These calculated values have been blurred a little, so none is exact

approximate HSE06 hybrid DFT gives the ($\mathrm{Ta_{Hf}}$ + $\mathrm{V_{Zr}}$) complex in ordered Hf$_{0.5}$Zr$_{0.5}$O$_{2}$ in Pc, no. 7 (ordered alloy) (remark: the host may rearrange around Ta_Hf–v_Zr(0); Ta_Hf–v_Zr can rearrange into a lower defect; v_Zr(0) can rearrange into a lower defect; the host may rearrange around v_Zr(0); v_Zr can rearrange into a lower defect) a pairing energy for neutral pair from neutral constituents (> 0 is attractive) of 3.5 eV.
approximate HSE06 hybrid DFT gives the ($\mathrm{Al_{Mg}}$ + $\mathrm{V_{Mg}}$) complex in rock salt magnesium oxide a pairing energy for n-type limit, E$_{F}$ = E$_{c}$ (> 0 is attractive) of 0.87 eV.
approximate HSE06 hybrid DFT gives N on As's site next to a vacancy of As in zinc-blende GaAs in F-43m (remark: N_As–v_As can rearrange into a lower defect; v_As can rearrange into a lower defect) a pairing energy for neutral pair from neutral constituents (> 0 is attractive) of 0.6 eV.
approximate HSE06 hybrid DFT gives Si on C's site next to interstitial C in 4H-SiC in P63mc (remark: Si_C–C_i(+2) has rearranged away from the named sites) a pairing energy for ($\mathrm{Si_{C}}$–$\mathrm{C_{i}}$)$^{••}$ from $\mathrm{Si_{C}}^{×}$ + $\mathrm{C_{i}}^{••}$ (> 0 is attractive) of 3.41 eV.
approximate HSE06 hybrid DFT predicts that Sn on Si's site next to interstitial O in alpha-quartz SiO2 in P3221 (remark: the host may rearrange around Sn_Si–O_i(-1)) has a pairing energy for ($\mathrm{Sn_{Si}}$–$\mathrm{O_{i}}$)′ from $\mathrm{Sn_{Si}}^{×}$ + $\mathrm{O_{i}}$′ (> 0 is attractive) of 0.78 eV.
approximate HSE06 hybrid DFT predicts that the ($\mathrm{Ca_{Hf}}$ + $\mathrm{F_{O}}$) complex in monoclinic hafnium oxide in P2$_{1}$/c, no. 14 has a pairing energy for ($\mathrm{Ca_{Hf}}$–$\mathrm{F_{O}}$)′ from $\mathrm{Ca_{Hf}}$′′ + $\mathrm{F_{O}}^{•}$ (> 0 is attractive) of 0.84 eV.
approximate HSE06 hybrid DFT gives the ($\mathrm{Ge_{Si}}$ + $\mathrm{Si_{i}}$) complex in silicon-I a pairing energy for ($\mathrm{Ge_{Si}}$–$\mathrm{Si_{i}}$)$^{••}$ from $\mathrm{Ge_{Si}}^{×}$ + $\mathrm{Si_{i}}^{••}$ (> 0 is attractive) of -0.27 eV.
approximate HSE06 hybrid DFT predicts that Ca on Al's site next to Ca on Al's site in alpha-Al2O3 in R-3c has a pairing energy for n-type limit, E$_{F}$ = E$_{c}$ (> 0 is attractive) of -0.33 eV.